* glassy La2O3-SiO2-Al2O3-MgO (molar ratio 35.1:41.2:17.6:6.1): ML-HSE06 hybrid DFT (remark: a learned potential made the glass) estimated energy gap including band tails 5.49 eV
* chalcopyrite MgGeP2(001) slab, from the bulk band edges: ML-r2SCAN meta-GGA VBM depth below vacuum 5.66 eV
* ZrO2 (111) (Fm-3m) on a BaMoO4 (101) (I41/a) substrate, fit 2: ML-r2SCAN+rVV10 with HSE06 band edges valence band offset E_v(ZrO2) − E_v(BaMoO4) 0.38 eV
* ordered LiIn0.5Ga0.5Ge2 (space group I-42m), Ni(Li): ML-r2SCAN with HSE06 band edges (remark: further charges may be stable) (+/0) thermodynamic transition level above the valence band edge 0.30 eV
* AuSn (10-10) (P63/mmc)/BaZrO3 (110) (Pm-3m): ML-r2SCAN+rVV10 with HSE06 band edges (remark: this method failed a lab check) E_c − E_F at the interface 0.97 eV
* glassy In2O3-SnO2-HfO2 (molar ratio 66.7:16.7:16.7): ML-r2SCAN+rVV10 (remark: a learned potential made the glass) energy of formation ΔE_f -2.00 eV per atom
* Au1 O3 Sc1 (space group Pnma), Au–Sc exchange defect, charge: 0: ML-r2SCAN meta-GGA antisite pair formation energy (nearby sites) 2.45 eV
* Ca2 O3 Sr1 (space group P-3m1), Fe(i): an ML model of the study of a defect (r2SCAN, against HSE06's band edges) (remark: further charges may be stable) defect formation enthalpy at mid-gap E_F under the growth conditions most favourable to the defect 3.79 eV
* ZnAl2P2S (space group Pmn21): ML-DD-RSH-CAM with spin-orbit coupling estimated electronic band gap 2.97 eV
* MgRhAl4Ge2 (space group R-3m), (10-11) surface: ML-r2SCAN meta-GGA surface energy σ 0.99 J m⁻²
* AlLu on amorphous ZrO2 with 7 O/nm² between them: ML-r2SCAN meta-GGA (remark: a learned potential made the glass) rigid work of separation 3.89 J m⁻²
* PrRuO4 (space group P-1): ML-r2SCAN meta-GGA bulk elastic modulus 146 GPa
* Al3 Re2 Sc3(10-10) slab (space group P63/mcm): ML-r2SCAN meta-GGA surface energy σ 1.63 J m⁻²
* glassy Al2O3-TiO2-SrO (molar ratio 52.7:24.4:22.9): ML-r2SCAN with HSE06's shift (remark: a learned potential made the glass; this method failed a lab check) estimated E_Tauc 4.60 eV
* La1 Ti1(110) slab (space group Pmn21): an ML model of the study of adsorption in HSE06 (starting from r2SCAN's structures) ΔE_ads(CO) at the HSE06 level -2.87 eV
* CsZn2AlS4 (space group I-42m), Li on Zn's site: ML-r2SCAN with HSE06 band edges (remark: further charges may be stable) (0/-) thermodynamic transition level above the valence band edge 0.78 eV